Within ML-DFT-r2SCAN, a (012)-oriented orthorhombic Hf₂TiB₂ surface (Immm, #71) is found to have a workfunction of 3.71 eV.

cubic Ti₃Se₄ (Pm3̄m, #221) was studied in ML-DFT-HSE06, where its predicted energy gap equals 0.00 eV.

monoclinic Tl₂HfI₂Cl₄ (C2/m, #12) was studied in ML-r²SCAN+rVV10, where its predicted energy gap equals 3.15 eV.

Within ML-HSE06 + spin-orbit coupling, In0.125Ga0.875As0.8125P0.1875/Al0.5Ga0.5As on AlAs(001) (remark: this method failed a lab check) is found to have a conduction band offset E_c(Al₀.₅Ga₀.₅As) − E_c(In₀.₁₂₅Ga₀.₈₇₅As₀.₈₁₂₅P₀.₁₈₇₅) of 0.42 eV.

Within ML-DFT-r2SCAN, amorphous Si88Sr8Sc4 oxide (remark: a learned potential made the glass) is found to have a predicted gap with tail states of 4.55 eV.

CuZn(110) on IrSi(011) (MnP structure) was studied in ML-r²SCAN+rVV10 (remark: this method failed a lab check), where its interfacial work of separation equals 2.81 J/m^2.

Within ML-r²SCAN+rVV10, a neutral missing Te atom in trigonal BaRuTeO₆ (P312, #149) (Te-rich regime) is found to have a formation energy E_f of 5.39 eV.

Within ML-r²SCAN+rVV10 with HSE06 band edges, CrN(100) (Fm3̄m) on GeO₂(110) (P4₂/mnm), fit 2 is found to have a valence band offset E_v(CrN) − E_v(GeO₂) of 2.67 eV.